Sc₂O₃ (100) grown on As₂Te₃ (001) by ML-r2SCAN+rVV10 with HSE06 band edges => conduction band offset (Sc₂O₃ relative to As₂Te₃) 2.24 eV